Machine-learning estimates, not calculations

{"compound": "cubic CeO2", "system": "substitutional silicon on the cerium site adjacent to an oxygen self-interstitial", "method": "ML-estimated HSE06", "association energy for Si_Ce⁰ + O_i²⁻ → (Si_Ce–O_i)²⁻ (energy cost of separating the pair) [eV]": 0.84}
{"compound": "hexagonal La2O3", "space_group": "P-3m1", "system": "Si on O's site next to interstitial Ni", "method": "ML-HSE06", "association energy for neutral pair from neutral constituents (energy cost of separating the pair) [eV]": 1.09}
{"compound": "2H-MoS2", "space_group": "P6_3/mmc, #194", "system": "sulfur vacancy adjacent to a potassium interstitial", "method": "surrogate HSE06", "association energy for V_S²⁻ + K_i¹⁺ → (V_S–K_i)¹⁻ (energy cost of separating the pair) [eV]": 1.25}
{"compound": "MgO", "space_group": "Fm-3m", "system": "Mn on Mg's site next to interstitial Mn", "method": "ML-HSE06", "association energy for Fermi level in the middle of the gap (energy cost of separating the pair) [eV]": 0.85}
{"compound": "wurtzite AlN", "system": "substitutional iron on the aluminum site adjacent to a chromium interstitial", "method": "ML-HSE06", "association energy for Fermi level at the valence band maximum (energy cost of separating the pair) [eV]": -0.13}
{"compound": "zincblende GaAs", "system": "substitutional calcium on the gallium site adjacent to substitutional titanium on the gallium site", "method": "ML-HSE06", "association energy for neutral pair from neutral constituents (energy cost of separating the pair) [eV]": 1.08}
{"compound": "beta-Ga2O3", "space_group": "C2/m", "system": "C on O's site next to interstitial Cu", "method": "estimated HSE06", "association energy for C_O²⁻ + Cu_i¹⁺ → (C_O–Cu_i)¹⁻ (energy cost of separating the pair) [eV]": 1.99}
{"compound": "cubic GaP", "system": "substitutional molybdenum on the gallium site adjacent to a phosphorus vacancy", "method": "ML-estimated HSE06", "association energy for Mo_Ga¹⁺ + V_P¹⁺ → (Mo_Ga–V_P)²⁺ (energy cost of separating the pair) [eV]": 0.47}
{"compound": "rhombohedral LaAlO3", "system": "lithium interstitial adjacent to a nickel interstitial", "method": "ML-predicted HSE06", "association energy for neutral pair from neutral constituents (energy cost of separating the pair) [eV]": 0.24}
{"compound": "diamond cubic Si", "space_group": "Fd-3m", "system": "Au on Si's site next to Pd on Si's site", "method": "ML-HSE06", "association energy for Fermi level at the conduction band minimum (energy cost of separating the pair) [eV]": 1.37}
{"compound": "wurtzite GaN", "space_group": "P6_3mc, #186", "system": "substitutional aluminum on the gallium site adjacent to substitutional yttrium on the gallium site", "method": "surrogate HSE06", "association energy for Fermi level at the valence band maximum (energy cost of separating the pair) [eV]": 0.03}
{"compound": "rutile TiO2", "space_group": "P42/mnm", "system": "C on O's site next to interstitial H", "method": "surrogate HSE06", "association energy for neutral pair from neutral constituents (energy cost of separating the pair) [eV]": 1.15}
{"compound": "CaF2", "space_group": "Fm-3m, #225", "system": "substitutional strontium on the calcium site adjacent to substitutional zinc on the calcium site", "method": "ML-estimated HSE06", "association energy for neutral pair from neutral constituents (energy cost of separating the pair) [eV]": 0.27}
{"compound": "corundum (Al2O3)", "system": "substitutional rhenium on the aluminum site adjacent to substitutional scandium on the aluminum site", "method": "ML-predicted HSE06", "association energy for Re_Al⁰ + Sc_Al⁰ → (Re_Al–Sc_Al)⁰ (energy cost of separating the pair) [eV]": 0.32}
{"compound": "ZnTe", "space_group": "F-43m, #216", "system": "substitutional arsenic on the zinc site adjacent to substitutional phosphorus on the tellurium site", "method": "estimated HSE06", "association energy for As_Zn¹⁺ + P_Te¹⁻ → (As_Zn–P_Te)⁰ (energy cost of separating the pair) [eV]": 0.75}
{"compound": "InGaZnO4", "space_group": "P2/m, #10", "system": "substitutional arsenic on the gallium site adjacent to an oxygen self-interstitial, chemically ordered alloy", "method": "estimated HSE06", "association energy for As_Ga⁰ + O_i⁰ → (As_Ga–O_i)⁰ (energy cost of separating the pair) [eV]": 1.75}
{"compound": "zircon (ZrSiO4)", "system": "substitutional silver on the zirconium site adjacent to a vanadium interstitial", "method": "ML-HSE06", "association energy for neutral pair from neutral constituents (energy cost of separating the pair) [eV]": 10.3}
{"compound": "monoclinic ZrO2", "system": "substitutional silicon on the oxygen site adjacent to a fluorine interstitial", "method": "ML-predicted HSE06", "association energy for Si_O¹⁺ + F_i¹⁻ → (Si_O–F_i)⁰ (energy cost of separating the pair) [eV]": 1.75}
{"compound": "bixbyite In2O3", "system": "fluorine interstitial adjacent to a nitrogen interstitial", "method": "ML-predicted HSE06", "association energy for neutral pair from neutral constituents (energy cost of separating the pair) [eV]": 1.84}
{"compound": "β-SiC", "system": "substitutional bismuth on the carbon site adjacent to a hydrogen interstitial", "method": "estimated HSE06", "association energy for Bi_C¹⁺ + H_i¹⁻ → (Bi_C–H_i)⁰ (energy cost of separating the pair) [eV]": 1.03}
{"compound": "2H-WSe2", "system": "substitutional carbon on the selenium site adjacent to substitutional chlorine on the selenium site", "method": "ML-HSE06", "association energy for C_Se⁰ + Cl_Se¹⁺ → (C_Se–Cl_Se)¹⁺ (energy cost of separating the pair) [eV]": 0.15}
{"compound": "β-Si3N4", "space_group": "P63/m", "system": "B on Si's site next to Zr on Si's site", "method": "surrogate HSE06", "association energy for B_Si⁰ + Zr_Si⁰ → (B_Si–Zr_Si)⁰ (energy cost of separating the pair) [eV]": 0.45}
{"compound": "monoclinic HfO2", "space_group": "P2_1/c, #14", "system": "substitutional lanthanum on the hafnium site adjacent to a manganese interstitial", "method": "ML-estimated HSE06", "association energy for La_Hf¹⁻ + Mn_i¹⁺ → (La_Hf–Mn_i)⁰ (energy cost of separating the pair) [eV]": 0.58}
{"compound": "zincblende CdTe", "space_group": "F-43m, #216", "system": "substitutional arsenic on the cadmium site adjacent to a copper interstitial", "method": "estimated HSE06", "association energy for neutral pair from neutral constituents (energy cost of separating the pair) [eV]": 1.11}
{"compound": "HfZrO4", "space_group": "Pc, #7", "system": "substitutional silicon on the oxygen site adjacent to substitutional zinc on the zirconium site, chemically ordered alloy", "method": "surrogate HSE06", "association energy for neutral pair from neutral constituents (energy cost of separating the pair) [eV]": 6.28}
{"compound": "cubic BAs", "space_group": "F-43m, #216", "system": "substitutional aluminum on the boron site adjacent to a manganese interstitial", "method": "ML-estimated HSE06", "association energy for neutral pair from neutral constituents (energy cost of separating the pair) [eV]": 0.12}
{"compound": "B4 ZnO", "system": "substitutional hafnium on the zinc site adjacent to a hydrogen interstitial", "method": "estimated HSE06", "association energy for Hf_Zn²⁺ + H_i¹⁺ + 2 e⁻ → (Hf_Zn–H_i)¹⁺ (energy cost of separating the pair) [eV]": -0.4}
{"compound": "diamond-cubic Ge", "space_group": "Fd-3m", "system": "S on Ge's site next to Te on Ge's site", "method": "ML-predicted HSE06", "association energy for S_Ge⁰ + Te_Ge²⁺ + 2 e⁻ → (S_Ge–Te_Ge)⁰ (energy cost of separating the pair) [eV]": 1.67}
{"compound": "h-BN", "space_group": "P63/mmc", "system": "N on B's site next to interstitial Cr", "method": "ML-predicted HSE06", "association energy for Fermi level at the conduction band minimum (energy cost of separating the pair) [eV]": 3.3}
{"compound": "α-quartz SiO2", "space_group": "P3_221, #154", "system": "substitutional aluminum on the silicon site adjacent to a silicon vacancy", "method": "ML-HSE06", "association energy for Al_Si¹⁻ + V_Si⁴⁻ → (Al_Si–V_Si)⁵⁻ (energy cost of separating the pair) [eV]": -2.17}
{"compound": "sinoite (Si2N2O)", "system": "substitutional magnesium on the silicon site adjacent to substitutional selenium on the nitrogen site", "method": "ML-estimated HSE06", "association energy for Mg_Si²⁻ + Se_N¹⁺ → (Mg_Si–Se_N)¹⁻ (energy cost of separating the pair) [eV]": 2.15}
{"compound": "α-quartz GeO2", "space_group": "P3_121, #152", "system": "manganese interstitial adjacent to a nitrogen interstitial", "method": "ML-HSE06", "association energy for Fermi level in the middle of the gap (energy cost of separating the pair) [eV]": 2.33}